Rough figures, taken from calculations and perturbed at random

| Compound | Symmetry | Case | Theory | Remark | Result |
|---|---|---|---|---|---|
| SiGe | F-43m | Zr migration by the interstitial mechanism, ordered zinc-blende, charge +1, unpaired electrons: 3 | approximate DFT-HSE06 | If the spin changes on the way, to 1 unpaired electrons, the barrier in r2SCAN could be as low as 1.99 eV; If the spin changes on the way, to 1 unpaired electrons, the barrier in HSE06 could be as low as 2.05 eV | barrier to long-range migration in three dimensions 2.37 eV |
| Sc$_{2}$O$_{3}$ (scandium oxide) | #206 | Ni hopping between interstitial positions, bixbyite, q=0 | approximate DFT-HSE06 | - | barrier to long-range migration in three dimensions 1.04 eV |
| ZrN (zirconium nitride) | #225 | diffusion of Zr-site Al via Zr vacancies, rock-salt | approximate DFT-r2SCAN | The lowest form has the vacancy as far from the guest as the definition allows, so they may repel, and be kept together only by the definition | barrier to long-range migration in three dimensions 4.67 eV |
| Ag | Fm-3m | Cr migration by the vacancy mechanism, fcc, on Ag's site, paired with a vacancy of Ag | approximate DFT-r2SCAN | - | barrier to long-range migration in three dimensions 0.16 eV |
| Si$_{2}$N$_{2}$O (disilicon dinitride oxide) | #36 | Sb hopping between interstitial positions, orthorhombic, q=-1 | approximate DFT-r2SCAN | - | E$_{mig}$ along [0 0 1] 0.55 eV |
| SiC (silicon carbide) | #216 | N hopping between interstitial positions, 3C, q=0, unpaired electrons: 1 | approximate DFT-r2SCAN | - | barrier to long-range migration in three dimensions 2.21 eV |
| WSe$_{2}$ (tungsten diselenide) | #194 | Cl hopping between interstitial positions, bulk 2H, q=-1 | approximate DFT-r2SCAN | r2SCAN's barrier changed by -0.29 eV from the smaller supercell to the larger, so it may not be converged in the cell's size | migration barrier in the (0 0 1) plane 1.26 eV |
| TaC (tantalum carbide) | #225 | F hopping between interstitial positions, rock-salt | approximate DFT-r2SCAN | - | barrier to long-range migration in three dimensions 0.61 eV |
| Si (silicon) | #227 | Cr hopping between interstitial positions, diamond-cubic, q=+1, unpaired electrons: 5 | approximate DFT-r2SCAN | - | barrier to long-range migration in three dimensions 0.7 eV |
| AlN | P63mc | Ar migration by the interstitial mechanism, wurtzite, charge 0 | approximate DFT-r2SCAN | r2SCAN's barrier changed by +0.46 eV from the smaller supercell to the larger, so it may not be converged in the cell's size | migration barrier in the (0 0 1) plane 1.74 eV |
| SiO$_{2}$ (silica) | #154 | Br hopping between interstitial positions, α-quartz, q=-1 | approximate DFT-r2SCAN | The lowest form's or the saddle's largest moves, in the smaller cell and then in HSE06, add up to over 0.8 Å, so HSE06's value is less sure | E$_{mig}$ along [0 0 1] 0.57 eV |
| BeO (beryllium oxide) | #186 | Ta hopping between interstitial positions, wurtzite, q=+5 | approximate DFT-HSE06 | r2SCAN's barrier changed by +0.32 eV from the smaller supercell to the larger, so it may not be converged in the cell's size; In r2SCAN another form that isn't compact lies up to 0.2 eV below the one that the barrier counts from | migration barrier in the (0 0 1) plane 2.39 eV |
| Cu2O | Pn-3m | Ga migration by the interstitial mechanism, cuprite, charge +1 | approximate DFT-r2SCAN | - | barrier to long-range migration in three dimensions 0.86 eV |